Si-Sr-Ta-O-N glass (cation ratio Si:Sr:Ta = 70:16:14, N/(N+O) = 0.33)
functional: an ML model of a learned potential
density: 3.8 g/cm³

ScNi2 contact to AlGaAs2(001)
functional: ML-r²SCAN with HSE06 band edges
remark: this method failed a lab check
electron barrier: 0.7 eV

1L-SnO/RhTe2 interface
functional: ML-r²SCAN+rVV10
unrelaxed work of separation: 0.3 J/m²

triclinic ScV3Bi2Te6 in P-1, triclinic
functional: ML-r²SCAN+rVV10
energy of formation: -0.6 eV/atom

monoclinic Na3Pu2VSe6 in C2/m, monoclinic
functional: ML-r²SCAN
shear modulus: 25 GPa

monoclinic La24ScIn7O48 in Cm, monoclinic, Zr-on-Sc substitution
functional: ML-r²SCAN with HSE06 band edges
remark: further charges may be stable
transition level above valence band (+1/0): 4.0 eV

FeSbO2Br in Cmcm
functional: ML-r²SCAN
static permittivity: 19

orthorhombic La3YGe2 (001) in Immm, orthorhombic
functional: ML-RPBE
adsorption energy of OH by RPBE: -2.2 eV

tetragonal Ca40MnFe7Co28Ni4 (001) in P4/mmm, tetragonal
functional: ML-r²SCAN
work function: 2.8 eV

Ca–Co–B glass (54 at.% Ca, 17 at.% Co and 29 at.% B)
functional: ML-r²SCAN
remark: a learned potential made the glass
density: 2.4 g/cm³

1L-HfS2/Ta(111) interface
functional: ML-r²SCAN+rVV10
unrelaxed work of separation: 2.4 J/m²

NaLiZrSe3 in P21/m, N on Se's site
functional: ML-r²SCAN with HSE06 band edges
remark: further charges may be stable
transition level above valence band (0/-1): 0.1 eV

Ge–As–Te–Se glass (33 at.% Ge, 40 at.% As, 10 at.% Te and 17 at.% Se)
functional: ML-r²SCAN+rVV10
remark: a learned potential made the glass
density: 4.9 g/cm³

Zr3VCr8 in R3m
functional: ML-r²SCAN
predicted band gap: 0.0 eV

monoclinic Li4BeZnC4O12 in C2/m, monoclinic
functional: ML-r²SCAN
mean electron mass: 1.4 m_e

CuZn2GaS4 in I-42m, Zr on Cu's site
functional: ML-HSE
remark: further charges may be stable
transition level above valence band (+1/0): 2.2 eV